Calculated results with some random noise added

approximate HSE gives the complex formed by Be at an interstitial site and Li incorporated on the Ga sublattice (Beᵢ–Li_Ga) in wurtzite GaN (remark: Li_Ga–Be_i can rearrange into a lower defect) a pair binding energy for Li_Ga[1−] + Beᵢ[2+] -> (Li_Ga–Beᵢ)[1+] (energy cost of separating the pair) of 2.97 eV.

approximate HSE predicts that the complex formed by Y incorporated on the Hf sublattice and Si incorporated on the Hf sublattice (Y_Hf–Si_Hf) in ferroelectric orthorhombic HfO₂ has a pair binding energy for Si_Hf[2−] + Y_Hf[1−] -> (Si_Hf–Y_Hf)[3−] (energy cost of separating the pair) of -0.11 eV.